AuYAl4 [F-43m, #216]
functional: ML-r2SCAN
remark: probably metallic, and in good metals electrons carry most of the heat
minimum lattice thermal conductivity κ_min: 0.8 W/(m·K)

ZrRuIn [P-62m]
functional: ML-r2SCAN
remark: probably metallic, and in good metals electrons carry most of the heat
minimum lattice thermal conductivity κ_min: 0.79 W/(m·K)

YPt5Al7 [Imm2, #44]
functional: ML-r2SCAN
remark: probably metallic, and in good metals electrons carry most of the heat
minimum lattice thermal conductivity κ_min: 1.0 W/(m·K)

HfCuNi6 [Amm2, #38]
functional: ML-r2SCAN
remark: probably metallic, and in good metals electrons carry most of the heat
minimum lattice thermal conductivity κ_min: 1.2 W/(m·K)

Sr2Ca2NbVN6 [P-1]
functional: ML-r2SCAN
minimum lattice thermal conductivity κ_min: 1.1 W/(m·K)

Fe6Zn5Ge [Cmmm, #65]
functional: ML-r2SCAN
remark: probably metallic, and in good metals electrons carry most of the heat
minimum lattice thermal conductivity κ_min: 1.0 W/(m·K)

Tm2Ni2P2C [C2/m, #12]
functional: ML-r2SCAN
remark: probably metallic, and in good metals electrons carry most of the heat
minimum lattice thermal conductivity κ_min: 1.0 W/(m·K)

BaW4O12 [Im-3m, #229]
functional: ML-r²SCAN+U
remark: probably metallic, and in good metals electrons carry most of the heat
minimum lattice thermal conductivity κ_min: 1.6 W/(m·K)

FeGa2Sn [P-1]
functional: ML-r2SCAN
remark: probably metallic, and in good metals electrons carry most of the heat
minimum lattice thermal conductivity κ_min: 0.68 W/(m·K)

Na3Gd(BO3)2 [P2_1/c, #14]
functional: ML-r2SCAN
minimum lattice thermal conductivity κ_min: 1.2 W/(m·K)

La4PbO7 [C2/m, #12]
functional: ML-r2SCAN
minimum lattice thermal conductivity κ_min: 0.80 W/(m·K)

ZrTa3Ti16N20 [Pm-3m]
functional: ML-r2SCAN
remark: probably metallic, and in good metals electrons carry most of the heat
minimum lattice thermal conductivity κ_min: 2.3 W/(m·K)

CaBe13 [P-31m, #162]
functional: ML-r2SCAN
remark: probably metallic, and in good metals electrons carry most of the heat
minimum lattice thermal conductivity κ_min: 2.8 W/(m·K)

NbIn2Sn2SbO12 [Cm, #8]
functional: ML-r2SCAN
minimum lattice thermal conductivity κ_min: 1.4 W/(m·K)

CaZn2Ga3 [P4/mmm, #123]
functional: ML-r2SCAN
remark: probably metallic, and in good metals electrons carry most of the heat
minimum lattice thermal conductivity κ_min: 0.65 W/(m·K)

ScPd6In [Fm-3m, #225]
functional: ML-r2SCAN
remark: probably metallic, and in good metals electrons carry most of the heat
minimum lattice thermal conductivity κ_min: 0.79 W/(m·K)

Y15Mn6Cd4In5 [P-3m1, #164]
functional: ML-r2SCAN
remark: probably metallic, and in good metals electrons carry most of the heat
minimum lattice thermal conductivity κ_min: 0.57 W/(m·K)

Ir2Ga [Cmcm, #63]
functional: ML-r2SCAN
remark: probably metallic, and in good metals electrons carry most of the heat
minimum lattice thermal conductivity κ_min: 0.9 W/(m·K)

RbBaAs [F-43m, #216]
functional: ML-r²SCAN+rVV10
minimum lattice thermal conductivity κ_min: 0.26 W/(m·K)

NaSrLa2(PO4)3 [C2/c, #15]
functional: ML-r2SCAN
minimum lattice thermal conductivity κ_min: 1.2 W/(m·K)

La3Y13Ta4Ni2Pt3 [P1, #1]
functional: ML-r2SCAN
remark: probably metallic, and in good metals electrons carry most of the heat
minimum lattice thermal conductivity κ_min: 0.47 W/(m·K)

ordered CoIn0.2Al0.8 [P4/mmm, #123]
functional: ML-r2SCAN
remark: probably metallic, and in good metals electrons carry most of the heat
minimum lattice thermal conductivity κ_min: 1.5 W/(m·K)

Yb8S11 [Imm2, #44]
functional: ML-r2SCAN
remark: probably metallic, and in good metals electrons carry most of the heat
minimum lattice thermal conductivity κ_min: 0.60 W/(m·K)

Y3Cr2N3 [Cmcm, #63]
functional: ML-r2SCAN
remark: probably metallic, and in good metals electrons carry most of the heat
minimum lattice thermal conductivity κ_min: 1.3 W/(m·K)

SrY2Ge3Ru3 [Cm, #8]
functional: ML-r2SCAN
remark: probably metallic, and in good metals electrons carry most of the heat
minimum lattice thermal conductivity κ_min: 0.76 W/(m·K)

NbCrAs2 [Pmc2_1, #26]
functional: ML-r2SCAN
remark: probably metallic, and in good metals electrons carry most of the heat
minimum lattice thermal conductivity κ_min: 1.0 W/(m·K)

Hf2MoO4(PO4)2 [Pbcn, #60]
functional: ML-r2SCAN
minimum lattice thermal conductivity κ_min: 1.0 W/(m·K)

BaNaLiCeSi4 [Cm]
functional: ML-r2SCAN
remark: probably metallic, and in good metals electrons carry most of the heat
minimum lattice thermal conductivity κ_min: 0.74 W/(m·K)

C16F12N2VO5 [P-1, #2]
functional: ML-r²SCAN+rVV10
minimum lattice thermal conductivity κ_min: 0.77 W/(m·K)

Sr2NiPtGe4 [Amm2, #38]
functional: ML-r2SCAN
remark: probably metallic, and in good metals electrons carry most of the heat
minimum lattice thermal conductivity κ_min: 0.63 W/(m·K)

CuNb2As4 [P3m1, #156]
functional: ML-r²SCAN+rVV10
remark: probably metallic, and in good metals electrons carry most of the heat
minimum lattice thermal conductivity κ_min: 0.9 W/(m·K)

InGa2Ge3 [P-3, #147]
functional: ML-r2SCAN
remark: probably metallic, and in good metals electrons carry most of the heat
minimum lattice thermal conductivity κ_min: 0.63 W/(m·K)